Neural-network predictions for real and hypothetical materials (not simulated directly)

[ML-r²SCAN] cubic BaNiNpS3 (space group #198), T = 300 K: kL (no isotope scattering) = 1.78 W/m-K
[ML-r²SCAN] Cu2HgZn2Ge2Te8 (space group P-4), temperature: 300: average lattice thermal conductivity κL at 300 K without isotope scattering (Boltzmann transport equation, r2SCAN) = 2.66 W/m-K
[ML-r²SCAN+D4] rhombohedral AlSiTe3 (space group #155), temperature: 300: average lattice thermal conductivity κL at 300 K without isotope scattering (Boltzmann transport equation, r2SCAN) = 3.9 W/m-K
[ML-r²SCAN] tetragonal SbAlO4 (space group #88), temperature: 300: average lattice thermal conductivity κL at 300 K without isotope scattering (Boltzmann transport equation, r2SCAN) = 16.5 W/m-K